Machine-learning estimates, not calculations

Formula, Functional, Remark, Work of separation W_sep [J m⁻²]
F-43m ScNiBi (110)/Fmmm Rb2P3 (111), ML-r2SCAN+rVV10, -, 1.1
Li (110)/Zr-terminated Zr2SnC (0001), ML-r2SCAN+rVV10, "this method has passed no lab check, and failed one on pairs that react", 2
Pt (001)/C-terminated WC (0001), ML-r2SCAN+rVV10, "this method has passed no lab check, and failed one on pairs that react", 4.9
CuPd (110)/Mo2C (110), ML-r2SCAN+rVV10, "this method has passed no lab check, and failed one on pairs that react", 3.8
R-3m CuCrO2 (1-102)/Pa-3 PtP2 (100), ML-r2SCAN+rVV10, -, 1.3
Ru(0001) on CaTiO3(100) (orthorhombic perovskite structure), ML-r2SCAN+rVV10, this method failed a lab check: a work of adhesion's change between two substrates, 1.2
I4/mmm In (110)/Fd-3m YRh2 (100), ML-r2SCAN+rVV10, -, 2.7
Ca (111)/MoB2 (10−14), ML-r2SCAN+rVV10, "this method has passed no lab check, and failed one on pairs that react", 2.5
Fm-3m Cs2SnCl6 (110)/Cmc21 BaZnF4 (010), ML-r2SCAN+rVV10, -, 0.2
Fm-3m Cu(111) on Pnma ThS2(001), ML-r2SCAN+rVV10, this method failed a lab check: work of separation, 1.5
P4/mmm PdHg (110)/Pm-3m VIr3 (110), ML-r2SCAN+rVV10, -, 3.1
P4/mmm TaRu (110)/Pnma Co2Si (100), ML-r2SCAN+rVV10, -, 5.2
Fm-3m K2Se (111)/P42/mnm TiO2 (101), ML-r2SCAN+rVV10, -, 0.3
Pm-3m TbMg (110)/Fm-3m Rh (111), ML-r2SCAN+rVV10, -, 4.3
Pb (001)/RhSi (001), ML-r2SCAN+rVV10, "this method has passed no lab check, and failed one on pairs that react", 1.4
P-3m1 HfTe2 (0001)/I-42d ZnGeAs2 (110), ML-r2SCAN+rVV10, this method failed a lab check: work of separation, 0.2
P4/nmm ThOS (001)/P21/c Ba2Bi2O5 (100), ML-r2SCAN+rVV10, -, 0.7
P63/mmc Pm (0001)/P63/mmc Mo2GaC (10-10), ML-r2SCAN+rVV10, -, 2.8
P4/mmm BaNb4O6 (100)/Ibam SiSe2 (110), ML-r2SCAN+rVV10, this method failed a lab check: work of separation, 0.5
Fm-3m CaO (100)/Pnma NaMgF3 (010), ML-r2SCAN+rVV10, -, 0.7
C2/m SrBi2O4 (100)/Pm-3m KMgF3 (100), ML-r2SCAN+rVV10, -, 0.3
Fm-3m CoSi2 (110)/I4/mmm TiAl3 (001), ML-r2SCAN+rVV10, -, 3.8
P63/mmc Pm(0001) on P42/mnm GeO2(110), ML-r2SCAN+rVV10, this method failed a lab check: work of separation, 2.7
Ccce AuSn4 (110)/R-3m NaScO2 (10-14), ML-r2SCAN+rVV10, this method failed a lab check: work of separation, 0.5